Estimates for ideal, clean interfaces

Within surrogate r2SCAN+rVV10, ScSb(100) [Fm3̄m] with a CoGe(001) [C2/m] overlayer is found to have a work of separation per unit area of 2.19 J m⁻². Within surrogate r2SCAN+rVV10, Pd(111) deposited on N-ended Ta₂N(0001) (ε-Fe2N structure) (remark: this method has passed no lab check, and failed one on pairs that react) is found to have an interface separation energy of 2.51 J m⁻². K₂Te(110) [Fm3̄m] with a GaAs(100) [F4̄3m] overlayer was studied in surrogate r2SCAN+rVV10, where its work of separation per unit area equals 0.73 J m⁻². Ho(0001) [P6₃/mmc] with a CoPt(001) [P4/mmm] overlayer was studied in surrogate r2SCAN+rVV10, where its work of separation per unit area equals 4.66 J m⁻².